Predictions of a model fitted to DFT for real and hypothetical materials (not simulated directly).

La4MnTe (P21/m)
functional: ML-DFT (r2SCAN)
resistivity scaling figure of merit ρλ for the best axis: 28.7 ×10⁻¹⁶ Ω m²

hexagonal Hg2Al3MnSc3 (P-62m, No. 189)
functional: ML-DFT (r2SCAN)
resistivity scaling figure of merit ρλ for the best axis: 17.5 ×10⁻¹⁶ Ω m²

SrMgInBi3 (P21/m)
functional: ML-r2SCAN+rVV10
resistivity scaling figure of merit ρλ for the best axis: 21.0 ×10⁻¹⁶ Ω m²

tetragonal AlRhTa2 (P4/mmm, No. 123)
functional: ML-DFT (r2SCAN)
resistivity scaling figure of merit ρλ for the best axis: 8.4 ×10⁻¹⁶ Ω m²

AcSc6TiAg5Pt3 (Cmmm)
functional: ML-DFT (r2SCAN)
resistivity scaling figure of merit ρλ for the best axis: 14.4 ×10⁻¹⁶ Ω m²

tetragonal Mn2OsGe (P42/mmc, No. 131)
functional: ML-DFT (r2SCAN)
resistivity scaling figure of merit ρλ for the best axis: 16.0 ×10⁻¹⁶ Ω m²

FePtGe2 (P4/mmm)
functional: ML-DFT (r2SCAN)
resistivity scaling figure of merit ρλ for the best axis: 15.0 ×10⁻¹⁶ Ω m²

rhombohedral Al3SiTe2 (R3m, No. 160)
functional: ML-DFT (r2SCAN)
resistivity scaling figure of merit ρλ for the best axis: 23.1 ×10⁻¹⁶ Ω m²

orthorhombic Ta3C (Cmcm, No. 63)
functional: ML-DFT (r2SCAN)
resistivity scaling figure of merit ρλ for the best axis: 11.3 ×10⁻¹⁶ Ω m²

tetragonal Pt9MnZr2 (P4/mmm, No. 123)
functional: ML-DFT (r2SCAN)
resistivity scaling figure of merit ρλ for the best axis: 14.2 ×10⁻¹⁶ Ω m²

orthorhombic Ni2MnGe3 (Cmmm, No. 65)
functional: ML-DFT (r2SCAN)
resistivity scaling figure of merit ρλ for the best axis: 12.0 ×10⁻¹⁶ Ω m²

Fe3CuNi3P4Rh (P4/mmm)
functional: ML-DFT (r2SCAN)
resistivity scaling figure of merit ρλ for the best axis: 18.6 ×10⁻¹⁶ Ω m²

orthorhombic Mo2TiSi6 (C222, No. 21)
functional: ML-DFT (r2SCAN)
resistivity scaling figure of merit ρλ for the best axis: 23.0 ×10⁻¹⁶ Ω m²

hexagonal RuIn2As2 (P63mc, No. 186)
functional: ML-DFT (r2SCAN)
resistivity scaling figure of merit ρλ for the best axis: 20.1 ×10⁻¹⁶ Ω m²

monoclinic SnPdTi2 (P21/m, No. 11)
functional: ML-DFT (r2SCAN)
resistivity scaling figure of merit ρλ for the best axis: 14.6 ×10⁻¹⁶ Ω m²

hexagonal ReAl2Nb3Mg2Y3 (P63/mcm, No. 193)
functional: ML-DFT (r2SCAN)
resistivity scaling figure of merit ρλ for the best axis: 18.5 ×10⁻¹⁶ Ω m²

Sc8Ag2Ge (C2/m)
functional: ML-DFT (r2SCAN)
resistivity scaling figure of merit ρλ for the best axis: 33.0 ×10⁻¹⁶ Ω m²

hexagonal AuTa2C (P63/mmc, No. 194)
functional: ML-DFT (r2SCAN)
resistivity scaling figure of merit ρλ for the best axis: 9.8 ×10⁻¹⁶ Ω m²

orthorhombic Al2Ru3Ge4 (Cmcm, No. 63)
functional: ML-DFT (r2SCAN)
resistivity scaling figure of merit ρλ for the best axis: 21.0 ×10⁻¹⁶ Ω m²

Ag5SeF2 (Cm)
functional: ML-DFT (r2SCAN)
resistivity scaling figure of merit ρλ for the best axis: 19.7 ×10⁻¹⁶ Ω m²

rhombohedral Sc8MgLaGe2N4 (R-3m, No. 166)
functional: ML-DFT (r2SCAN)
resistivity scaling figure of merit ρλ for the best axis: 18.0 ×10⁻¹⁶ Ω m²

monoclinic Rh2La2Sr3 (C2/m, No. 12)
functional: ML-DFT (r2SCAN)
resistivity scaling figure of merit ρλ for the best axis: 31.3 ×10⁻¹⁶ Ω m²

tetragonal Fe5CrCa4 (P4/mmm, No. 123)
functional: ML-DFT (r2SCAN)
resistivity scaling figure of merit ρλ for the best axis: 17.7 ×10⁻¹⁶ Ω m²

orthorhombic Mo2Ni3Cu3Be4N6 (Pmmm, No. 47)
functional: ML-DFT (r2SCAN)
resistivity scaling figure of merit ρλ for the best axis: 13.1 ×10⁻¹⁶ Ω m²